Values estimated by a neural network for known or invented materials (not simulated directly)

Compound  Symmetry  Functional  Predicted band-gap energy [eV]
Y4Li3Al  Pmm2  ML-r2SCAN  0.00